Machine-learning estimates, not calculations

compound & method & remark & work of interfacial separation [J/m2] \\
\hline
tetragonal Cr5B3 (001)/tetragonal NbAs (001) & ML-predicted r2SCAN+rVV10 & - & 5.21 \\
cubic MgO (100)/monoclinic In2Si2O7 (010) & ML-predicted r2SCAN+rVV10 & - & 1.26 \\
hexagonal Ti2AlN (0001)/trigonal ZrS2 (0001) & ML-predicted r2SCAN+rVV10 & this method failed a lab check: work of separation & 2.63 \\
orthorhombic Cu3Sn (100)/cubic V (110) & ML-predicted r2SCAN+rVV10 & - & 4.02 \\
P-3m1 MgO2H2(0001) on P212121 BaSiO3(001) & ML-predicted r2SCAN+rVV10 & - & 0.71 \\
cubic TiIr3 (110)/rhombohedral Y6WO12 (01-12) & ML-predicted r2SCAN+rVV10 & this method failed a lab check: work of separation & 2.14 \\
orthorhombic BaB2Se6 (001)/orthorhombic YScO3 (100) & ML-predicted r2SCAN+rVV10 & - & 0.5 \\
cubic YP (100)/cubic TiIr3 (110) & ML-predicted r2SCAN+rVV10 & - & 3.26 \\
cubic Ta (100)/orthorhombic Cu3PSe4 (110) & ML-predicted r2SCAN+rVV10 & this method failed a lab check: work of separation & 3.53 \\